Machine-learning estimates, not calculations

1. CuMnAs(100) [P4/nmm]/Ti3Se4(10-10) [P63/m]: estimated r2SCAN+rVV10 ideal work of separation (W_sep) 1.32 J m⁻²
2. P63mc MoN(10-10) on P4/nmm LaOF(100): estimated r2SCAN+rVV10 (remark: this method failed a lab check: work of separation) ideal work of separation (W_sep) 1.14 J m⁻²
3. I41md TaP(001) on P6/mmm NbAu2(11-20): estimated r2SCAN+rVV10 ideal work of separation (W_sep) 4.58 J m⁻²
4. I4/mcm Zr2Ni(101) on P6/mmm CoSn(10-10): estimated r2SCAN+rVV10 ideal work of separation (W_sep) 3.43 J m⁻²
5. K(100) [Im-3m]/LaPt2(100) [Fd-3m]: estimated r2SCAN+rVV10 ideal work of separation (W_sep) 1.17 J m⁻²
6. ZrB2(11-20) [P6/mmm]/HoHg(100) [Pm-3m]: estimated r2SCAN+rVV10 ideal work of separation (W_sep) 3.41 J m⁻²
7. Ca3WO6(010) [P21/c]/BeTe(110) [F-43m]: estimated r2SCAN+rVV10 ideal work of separation (W_sep) 1.64 J m⁻²
8. Ce(111)–B-terminated aluminium diboride-structured AlB2(0001) interface: estimated r2SCAN+rVV10 (remark: this method has passed no lab check, and failed one on pairs that react) separation work 3.95 J m⁻²
9. V(110) [Im-3m]/K3Sb(0001) [P63/mmc]: estimated r2SCAN+rVV10 (remark: this method failed a lab check: work of separation) ideal work of separation (W_sep) 0.92 J m⁻²
10. Nb2AlC(10-10) [P63/mmc]/BaS(100) [Fm-3m]: estimated r2SCAN+rVV10 (remark: this method failed a lab check: work of separation) ideal work of separation (W_sep) 0.96 J m⁻²
11. AgScSe2(0001) [P-3m1]/TeO2(110) [P41212]: estimated r2SCAN+rVV10 ideal work of separation (W_sep) 0.62 J m⁻²
12. PbClF(001) [P4/nmm]/AgLaOS(102) [P4/nmm]: estimated r2SCAN+rVV10 ideal work of separation (W_sep) 0.7 J m⁻²